Properties predicted by machine learning for known or invented materials (not calculations):

Crystal & Theory & γ$_{int}$ [J/m²] \\
\hline
Ca$_2$N/GaAs (110) metal-semiconductor junction & ML-r2SCAN meta-GGA & -0.40 \\
Y2C on AlGaN2(0001) & ML-r2SCAN meta-GGA & -1.01 \\
Fe$_3$Ga/ZnO (000$\bar{1}$) metal-semiconductor junction & ML-r2SCAN meta-GGA & 1.80 \\
RhAs/AlGaSb$_2$ (110) metal-semiconductor junction & ML-r2SCAN meta-GGA & 0.24 \\
TiCu$_2$Al/Si (100) metal-semiconductor junction & ML-r2SCAN meta-GGA & 0.95 \\
Rh$_2$Sn/ZnO (0001) metal-semiconductor junction & ML-r2SCAN meta-GGA & 1.23 \\
Yb3Si5 on O-terminated diamond(001) & ML-r2SCAN meta-GGA & -3.65 \\
Lu$_3$Si$_5$/diamond (100) metal-semiconductor junction & ML-r2SCAN meta-GGA & 3.57 \\
Lu$_5$Si$_3$/GaN (10$\bar{1}$0) metal-semiconductor junction & ML-r2SCAN meta-GGA & -0.14 \\
Ta$_3$Sn/O-terminated diamond (110) metal-semiconductor junction & ML-r2SCAN meta-GGA & -3.17 \\
PtSi/AlP (110) metal-semiconductor junction & ML-r2SCAN meta-GGA & 0.80 \\
ZrCr$_2$/ZnTe (001) metal-semiconductor junction & ML-r2SCAN meta-GGA & 0.38 \\
Ti5Ge3 on Ge(111) & ML-r2SCAN meta-GGA & 0.94 \\
HfSi/AlN (000$\bar{1}$) metal-semiconductor junction & ML-r2SCAN meta-GGA & 2.31 \\
Au$_3$Cu/ZnTe (001) metal-semiconductor junction & ML-r2SCAN meta-GGA & 0.70 \\
V$_3$Pt/BeTe (001) metal-semiconductor junction & ML-r2SCAN meta-GGA & 1.44 \\